Output of a DFT surrogate for real and hypothetical materials (not first-principles results)

Calculations on Zr3Fe2Sn3 in P-1 with ML-r²SCAN yield a minimum plasma frequency of 1.56 eV.
Calculations on Ba4LaS5 in I4/m with ML-r²SCAN+rVV10 yield a minimum plasma frequency of 2.37 eV.
Calculations on Hf3Ni4Ge4 in Immm with ML-r²SCAN yield a minimum plasma frequency of 1.52 eV.
Calculations on SiNi3Sb2Rh3 in C2/c with ML-r²SCAN yield a minimum plasma frequency of 2.60 eV.
Calculations on Ba4Mn2O in P21/m with ML-r²SCAN yield a minimum plasma frequency of 0.71 eV.
With ML-r²SCAN, we obtain for Hf6MgBeAl9Si5 in Pmm2 a minimum plasma frequency of 2.66 eV.
With ML-r²SCAN, we obtain for Ca6PtIn5 in Cmmm a minimum plasma frequency of 4.53 eV.
With ML-r²SCAN+rVV10, we obtain for CsInY2 in C2/c a minimum plasma frequency of 0.87 eV.
Calculations on La2Ag3In5 in Cmc21 with ML-r²SCAN yield a minimum plasma frequency of 1.87 eV.
With ML-r²SCAN, we obtain for Sr2Ag3Zn4Bi in P-4m2 a minimum plasma frequency of 2.17 eV.
Calculations on Co2Li2Pt3 in C2/m with ML-r²SCAN yield a minimum plasma frequency of 3.20 eV.
With ML-r²SCAN+rVV10, we obtain for SiSr2As in R-3m a minimum plasma frequency of 1.25 eV.
Calculations on PdCu5Au4 in P4/mmm with ML-r²SCAN yield a minimum plasma frequency of 6.91 eV.
With ML-r²SCAN, we obtain for V2MoMg9 in P4/mmm a minimum plasma frequency of 1.89 eV.
With ML-r²SCAN, we obtain for Ta2W2As in I4/mmm a minimum plasma frequency of 3.45 eV.
Calculations on MgCdSn in P-62m with ML-r²SCAN yield a minimum plasma frequency of 3.94 eV.
Calculations on Cs6K13Ti2As2O4 in I4/mcm with ML-r²SCAN yield a minimum plasma frequency of 0.53 eV.
With ML-r²SCAN, we obtain for CaCo2Ga2 in P4/nmm a minimum plasma frequency of 1.49 eV.
With ML-r²SCAN, we obtain for Y4CuGa8 in Pmm2 a minimum plasma frequency of 2.44 eV.
Calculations on Ca2IrSn6 in Amm2 with ML-r²SCAN yield a minimum plasma frequency of 2.10 eV.
Calculations on Fe2VC8 in P1 with ML-r²SCAN yield a minimum plasma frequency of 0.68 eV.
Calculations on Y2Ni3Al9 in Cmcm with ML-r²SCAN yield a minimum plasma frequency of 1.96 eV.
Calculations on Ho2NiS in Cmcm with ML-r²SCAN yield a minimum plasma frequency of 1.80 eV.
With ML-r²SCAN, we obtain for ZnB4P4 in P-3m1 a minimum plasma frequency of 1.26 eV.
Calculations on Rh7Zr3Cr2 in I4/mmm with ML-r²SCAN yield a minimum plasma frequency of 2.13 eV.
With ML-r²SCAN, we obtain for LaNi4MgGa2 in R-3m a minimum plasma frequency of 3.24 eV.
With ML-r²SCAN, we obtain for HfTiGe in P-62m a minimum plasma frequency of 1.67 eV.
With ML-r²SCAN, we obtain for Th6InCu6Au2 in P31m a minimum plasma frequency of 2.05 eV.
Calculations on CaOs2Si2 in I4/mmm with ML-r²SCAN yield a minimum plasma frequency of 2.77 eV.
With ML-r²SCAN, we obtain for V3Co3Ga2 in Pmmm a minimum plasma frequency of 1.81 eV.
Calculations on NZrAu2Ge4 in P4mm with ML-r²SCAN yield a minimum plasma frequency of 2.77 eV.
With ML-r²SCAN, we obtain for Li6Ca18Tl2Zn in Fmmm a minimum plasma frequency of 2.13 eV.